Machine-learning estimates, not calculations

zinc-blende CdTe, nearest-neighbour configuration of W substituting for Cd and the Ti_Cd substitutional defect / ML-predicted HSE06 (remark: shallow levels aren't counted) / ε(+3/+2) above the valence band maximum 0.33 eV
α-quartz SiO2, -1 state of substitutional P on the O sublattice diffusing with a O vacancy / ML-estimated r2SCAN / migration barrier 4.73 eV
alpha-Al2O3 [R-3c], Cl on the O sublattice and a single Na atom replacing Al on neighbouring sites / ML-HSE06 / pair binding energy (Cl_O(+1) + Na_Al(0) → Cl_O–Na_Al(+1)) 1.4 eV
zinc-blende GaAs, Fe_Ga substitutional defect next to Te occupying one As site / estimated HSE06 / binding energy for all-neutral constituents 1.44 eV
TiC [Fm-3m], Be migration by the vacancy mechanism, rock-salt, on Ti's site, paired with a vacancy of Ti / ML-estimated r2SCAN / migration barrier 4.59 eV
zinc-blende InP, Ga on P's site next to a vacancy of In / ML-HSE06 / charge-conserving binding energy for Ga_P(+2) + v_In(0) + h⁺ → Ga_P–v_In(+3) 3.63 eV
alpha-BeO, Sc at a site normally held by Be adjacent to a single O vacancy / ML-HSE06 (remark: shallow levels aren't counted) / CBM-referenced depth of ε(0/-1) 2.72 eV
SiGe, ordered as zinc blende (the real alloy is random), C at an interstitial site with B occupying one Ge site as its nearest neighbour / ML-estimated HSE06 (remark: shallow levels aren't counted) / ε(0/-1) above the valence band maximum 0.64 eV
hexagonal La2O3, Y on La's site next to interstitial Cu / ML-predicted HSE06 (remark: shallow levels aren't counted) / ε(+1/-1) above the valence band maximum 4.53 eV
hexagonal GaN, single Li interstitial with substitutional C on the Ga site as its nearest neighbour / ML-estimated HSE06 / binding energy for all-neutral constituents 0.95 eV
diamond-cubic Ge, Te_Ge-V_Ge pair / estimated HSE06 / neutral binding energy 3.06 eV
wurtzite ZnO, single C interstitial paired with the Al_Zn substitutional defect at nearest-neighbour distance / ML-HSE06 / charge-conserving binding energy for Al_Zn(+1) + C_i(+2) → Al_Zn–C_i(+3) -1.2 eV
cuprite Cu2O, nearest-neighbor pair of substitutional carbon on the oxygen sublattice and boron in place of one copper atom / ML-HSE06 / energy released by the reaction B_Cu(+1) + C_O(0) → B_Cu–C_O(+1) 1.93 eV
Ga2O3 [C2/m], arsenic migration by the vacancy mechanism, β-phase, on O's site, paired with a vacancy of O, charge -1 / ML-predicted r2SCAN / energy barrier for diffusion (excluding formation) 3.58 eV
2H-AlN, P on Al's site next to interstitial Ni / estimated HSE06 / charge-neutral pair binding energy 1.15 eV
monoclinic ZrO2 [P21/c], Cl_i defect with the K_i defect as its nearest neighbour / ML-HSE06 / binding energy of the complex formed via Cl_i(+1) + K_i(+1) → Cl_i–K_i(+2) 0.12 eV
β-Si3N4, Se_N-Fe_i pair / surrogate HSE06 / binding energy (positive if they attract) (Se_N(+1) + Fe_i(+2) → Se_N–Fe_i(+3)) -1.21 eV
rutile TiO2 [P42/mnm], N_O-Zr_Ti pair / ML-predicted HSE06 / binding energy (positive if they attract) (N_O(-1) + Zr_Ti(0) → N_O–Zr_Ti(-1)) -0.17 eV
monoclinic HfO2 [P21/c], Cu on Hf's site next to Y on Hf's site / estimated HSE06 (remark: shallow levels aren't counted) / 0/-1 transition level relative to the CBM (downward) 4.8 eV
InGaZnO4 [P2/m], Zr on the In site beside substitutional La on the Ga sublattice, an ordered alloy / estimated HSE06 / energy lowering upon pairing, La_Ga(0) + Zr_In(+1) → La_Ga–Zr_In(+1) 0.16 eV
bixbyite Sc2O3, Ag substituting for Sc next to a Ba_Sc substitution / ML-HSE06 / energy gain upon Ag_Sc(0) + Ba_Sc(-1) → Ag_Sc–Ba_Sc(-1) 0.84 eV
alpha-CaF2, nearest-neighbour pair of substitutional O on the F site and the F vacancy / ML-estimated HSE06 (remark: shallow levels aren't counted) / 0/-1 thermodynamic level (from VBM) 8.58 eV
GeO2, interstitial Cr atom, q = 0, α-quartz / ML-predicted r2SCAN / diffusion barrier 1 eV
cubic ZnSe, In on Zn's site next to interstitial C / ML-HSE06 / defect-pair binding energy for In_Zn(+1) + C_i(0) → In_Zn–C_i(+1) 0.21 eV
HfZrO4 [Pc], substitutional Ca on the Zr sublattice next to Sc in place of one Hf atom, an ordered alloy / surrogate HSE06 / binding energy (positive if they attract) (Ca_Zr(0) + Sc_Hf(+1) → Ca_Zr–Sc_Hf(+1)) 0.96 eV
CoSi2, Pd_Si-V_Si pair, fluorite-type / ML-r2SCAN / energy barrier for diffusion (excluding formation) 1.86 eV
NiSi2 [Fm-3m], Ga_Ni–V_Ni pair, fluorite-type / ML-r2SCAN / migration barrier 3.48 eV
c-In2O3, hafnium atom occupying an indium site next to a Co_i interstitial / surrogate HSE06 / binding energy of the neutral pair -0.43 eV
diamond (C), Cr at an interstitial site as a nearest neighbour of O substituting for C / ML-predicted HSE06 / binding energy of the pair in charge state 0 5.52 eV
rhombohedral LaAlO3, interstitial Fe atom [+2] / estimated r2SCAN / migration barrier 1.85 eV
zircon, ZrSiO4, interstitial As atom carrying total charge +3 / estimated r2SCAN / kinetic barrier to long-range diffusion 1.29 eV
silicon, Zn on the Si sublattice next to Na on the Si sublattice / ML-estimated HSE06 / energy gain upon Na_Si(+1) + Zn_Si(0) → Na_Si–Zn_Si(+1) 1.88 eV